Machine-learning estimates, not calculations

* monoclinic ZrO2, H at an interstitial site next to Cd occupying one Zr site: ML-HSE06 (remark: shallow levels aren't counted) transition level above valence band (-1/-3) 4.53 eV
* monoclinic HfO2 [P21/c], W on Hf's site next to interstitial vanadium (V, which isn't a vacancy): estimated HSE06 (remark: shallow levels aren't counted) transition level above valence band (+2/+1) 3.25 eV
* Hf0.5Zr0.5O2 in hafnia's polar orthorhombic form, with Hf and Zr in alternate (001) planes, one Mg atom in place of a host Hf atom adjacent to Zn at a site normally held by Hf: ML-estimated HSE06 (remark: shallow levels aren't counted) -1/-2 level, VBM-referenced 1.37 eV
* w-AlN, complex of sulfur at a nitrogen site and tin at an aluminum site: surrogate HSE06 (remark: shallow levels aren't counted) transition level above valence band (+2/0) 3.56 eV
* 4H-SiC, fluorine replacing a carbon atom next to a rhenium atom occupying a carbon site: estimated HSE06 (remark: shallow levels aren't counted) +4/+3 ionization level above the VBM 0.67 eV
* low quartz (SiO2), vacancy of Si next to interstitial F: surrogate HSE06 (remark: shallow levels aren't counted) 0/-1 level, VBM-referenced 2.59 eV
* alpha-quartz GeO2, Mo substituting for Ge and C at an interstitial site side by side: surrogate HSE06 (remark: shallow levels aren't counted) thermodynamic charge transition level (+2/+1) from the valence band 2.84 eV
* diamond-cubic Ge, interstitial N atom and Sb substituting for Ge side by side: ML-estimated HSE06 (remark: shallow levels aren't counted) E(+1/0) − E_VBM 0.19 eV